amorphous Si79N21 at 2.589 g/cm³ / ML-r2SCAN+rVV10 (remark: a learned potential made the glass) / Young's modulus 145 GPa
Fe3YGd12O24 (#2), (1-10) facet / ML-DFT (r2SCAN) / surface energy σ 1.02 J/m2
SnHfLu2S6 (#146), (0001) facet / ML-r2SCAN+rVV10 / ionization potential (IP) 5.48 eV
Ga3O7P (#160), Mg dopant on a Ga site (MgGa) / ML-hybrid DFT (HSE06) (remark: further charges may be stable) / (0/-1) thermodynamic transition level above the valence band edge 1.13 eV
PtCoO2 (01-12) on AgBr (100) / ML-r2SCAN+rVV10 (remark: this method failed a lab check) / W_sep 0.85 J/m2
LiBC4O8 (#62), (011) facet / ML-DFT (r2SCAN) / surface energy σ 0.16 J/m2
Si0.3125Ge0.65625Ga0.03125/Ge on Ge(110) / ML-HSE06 with spin–orbit coupling (remark: this method failed a lab check) / ΔE_c (Ge relative to Si0.3125Ge0.65625Ga0.03125) 0.02 eV
Sc15La12.8Nb8.8O63.5 glass / ML-r2SCAN+rVV10 (remark: a learned potential made the glass) / ΔE_f -3.57 eV atom⁻¹
Bi2Rb2KSbTe6 (#17), (010) facet / ML-r2SCAN+rVV10 / ionization potential (IP) 4.47 eV
junction between BaxCa1−xHfO3 (x = 0.5) and SrZrO3 on a (001) Sr0.5Pb0.5SnO3 substrate / an ML model of a dielectric-dependent hybrid with spin–orbit coupling (remark: this method failed a lab check) / ΔE_c (SrZrO3 relative to Ba0.5Ca0.5HfO3) -0.14 eV
Au4Ir6ThY16 (#215) / ML-DFT (r2SCAN) / estimated bandgap 0.00 eV
AlVNb2 (#225) / ML-PBEsol with spin–orbit coupling / bulk resistivity at room temperature 67 μΩ-cm
interface between crystalline Ti3ZrC4 and a-Al2O3 / ML-DFT (r2SCAN) (remark: a learned potential made the glass) / unrelaxed work of adhesion 1.54 J/m2
CoAl (110)–La-ended La2SiO5 (010) interface / ML-r2SCAN+rVV10 with HSE06 band edges / φ_Bn 2.35 eV
R-3m KLaTe2(10-11) on F-43m InAs(100) / ML-r2SCAN+rVV10 with HSE06 band edges / ΔE_v (KLaTe2 relative to InAs) -0.68 eV
amorphous Al37Si23La21Mg19 oxide / ML-r2SCAN+rVV10 (remark: a learned potential made the glass) / Young's modulus 98 GPa
amorphous Si21Sb10Te27S42 / ML-r2SCAN+D3 (remark: a learned potential made the glass) / estimated band gap E_g excluding band-tail states 1.77 eV
monolayer ZrS2 on HfSiS / ML-r2SCAN+rVV10 with HSE06 band edges (remark: this method failed a lab check) / φ_Bn 0.26 eV
Ag3In on GaAs (100) / ML-r2SCAN with HSE06 band edges (remark: this method failed a lab check) / φ_Bn 0.82 eV
Nb18.7La5.7P5.7O69.8 glass / ML-r2SCAN+rVV10 (remark: a learned potential made the glass) / ΔE_f -2.97 eV atom⁻¹
C9H18INO2 (P21) / ML-hybrid DFT (HSE06) / estimated bandgap 5.57 eV
Ga9Rh4Zn11 (#65) / ML-DFT (r2SCAN) / ω_p 4.13 eV
Fm-3m TiC(100) on I-42d CdGeAs2(110) / ML-r2SCAN+rVV10 (remark: this method failed a lab check) / W_sep 0.97 J/m2
NaMgAs (001) on GeAsSe (001) / ML-r2SCAN+rVV10 (remark: this method failed a lab check) / W_sep 0.34 J/m2
NbTlNa2Se4 (#42) / ML-r2SCAN+rVV10 / E_f -0.99 eV atom⁻¹
La3Y3Zn12Si2Ru18 (#25) / ML-DFT (r2SCAN) / shear elastic modulus 55 GPa
PbNa2SiS4 (#186) / ML-DFT (r2SCAN) / effective hole mass 0.97 m_0
junction between InxAl1−xP (x = 0.8125) and In0.625Al0.375P0.5Sb0.5 on a (110) Ge substrate / ML-HSE06 with spin–orbit coupling (remark: this method failed a lab check) / ΔE_c (In0.625Al0.375P0.5Sb0.5 relative to In0.8125Al0.1875P) -0.14 eV
ScNiSi on Si (111), with interfacial Zn / ML-r2SCAN with HSE06 band edges (remark: this method failed a lab check) / φ_Bn 0.38 eV
triberyllium diphosphide (Be3P2) (#113) / ML-DFT (r2SCAN) / α_V/3 at 300 K 10.1 ppm/K
NiCuF7 (#74) / ML-r2SCAN+U (remark: without LO-TO splitting) / maximum zone-center phonon frequency (no LO-TO splitting) 731 cm-1
Cs4Ca4(AsO3)3(GaO3) (R3) / ML-DFT (r2SCAN) / clamped-ion permittivity ε_∞ computed with the r2SCAN functional 2.99